Machine-learning estimates, not calculations

ML-estimated r2SCAN+rVV10 gives MnPt (101) (P4/mmm)/ThOSe (001) (P4/nmm) (remark: this method failed a lab check: work of separation) a work of separation per unit area of 1.03 J/m2. ML-estimated r2SCAN+rVV10 predicts that La (001)/V-terminated VB₂ (0001) (remark: this method has passed no lab check, and failed one on pairs that react) has an interface separation energy of 2.83 J/m2. ML-estimated r2SCAN+rVV10 predicts that Cmcm CaSO4(100) on I-42d AgGaTe2(101) has a work of separation per unit area of 0.22 J/m2. ML-estimated r2SCAN+rVV10 predicts that WB₂ (101̄2) (P6₃/mmc)/Cs (111) (Im3̄m) has a work of separation per unit area of 1.03 J/m2. ML-estimated r2SCAN+rVV10 predicts that Nb₃B₂ (100) (P4/mbm)/Tc (101̄1) (P6₃/mmc) has a work of separation per unit area of 5.38 J/m2. ML-estimated r2SCAN+rVV10 gives NbTe₄ (100) (P4/mcc)/KAs (001) (P2₁2₁2₁) (remark: this method failed a lab check: work of separation) a work of separation per unit area of 0.6 J/m2. ML-estimated r2SCAN+rVV10 predicts that TaO₂ (100) (P4₂/mnm)/ScAl₃ (111) (Pm3̄m) has a work of separation per unit area of 1.7 J/m2. ML-estimated r2SCAN+rVV10 predicts that HoS (100) (Fm3̄m)/Mg₂Si (111) (Fm3̄m) (remark: this method failed a lab check: work of separation) has a work of separation per unit area of 0.96 J/m2. ML-estimated r2SCAN+rVV10 gives NdPt₂ (110) (Fd3̄m)/Ti₂GaC (0001) (P6₃/mmc) a work of separation per unit area of 4.26 J/m2. ML-estimated r2SCAN+rVV10 predicts that Co (0001) (P6₃/mmc)/Cu (100) (Fm3̄m) has a work of separation per unit area of 3.55 J/m2. ML-estimated r2SCAN+rVV10 predicts that Sr₂SnS₄ (100) (Ama2)/LiI (110) (Fm3̄m) has a work of separation per unit area of 0.71 J/m2. ML-estimated r2SCAN+rVV10 predicts that Hf (101̄0) (P6₃/mmc)/SrO (100) (Fm3̄m) (remark: this method failed a lab check: work of separation) has a work of separation per unit area of 1.46 J/m2. ML-estimated r2SCAN+rVV10 predicts that Fm-3m ScS(100) on Fm-3m PbTe(100) (remark: this method failed a lab check: work of separation) has a work of separation per unit area of 0.5 J/m2. ML-estimated r2SCAN+rVV10 gives Fm-3m K2PdCl6(110) on Fm-3m RbCl(100) a work of separation per unit area of 0.17 J/m2. ML-estimated r2SCAN+rVV10 predicts that SiC (110) (F4̄3m)/CsH (100) (Fm3̄m) has a work of separation per unit area of 1.29 J/m2. ML-estimated r2SCAN+rVV10 gives K₂Te (111) (Fm3̄m)/Ca₂Ge (100) (Pnma) a work of separation per unit area of 0.55 J/m2. ML-estimated r2SCAN+rVV10 predicts that Ru₂Si (001) (Pnma)/NbC (100) (Fm3̄m) has a work of separation per unit area of 2.97 J/m2. ML-estimated r2SCAN+rVV10 gives CoB (110) (Pnma)/NdTe (100) (Fm3̄m) a work of separation per unit area of 2.32 J/m2. ML-estimated r2SCAN+rVV10 predicts that ZrNi₃ (101̄0) (P6₃/mmc)/GaP (100) (F4̄3m) (remark: this method failed a lab check: work of separation) has a work of separation per unit area of 2.97 J/m2. ML-estimated r2SCAN+rVV10 predicts that Fm-3m VN(100) on Pnnm CaCl2(110) (remark: this method failed a lab check: work of separation) has a work of separation per unit area of 0.42 J/m2. ML-estimated r2SCAN+rVV10 predicts that Ni(111) on CoSi(110) (FeSi structure) (remark: this method has passed no lab check, and failed one on pairs that react) has an interface separation energy of 3.9 J/m2. ML-estimated r2SCAN+rVV10 predicts that InSiTe₃ (0001) (P3̄1m)/AgScSe₂ (0001) (P3̄m1) has a work of separation per unit area of 0.74 J/m2. ML-estimated r2SCAN+rVV10 predicts that Bi₂Se₃ (0001) (R3̄m)/NaAlF₄ (010) (Cmcm) has a work of separation per unit area of 0.21 J/m2. ML-estimated r2SCAN+rVV10 predicts that VB (001) (Cmcm)/W (100) (Im3̄m) has a work of separation per unit area of 5.89 J/m2.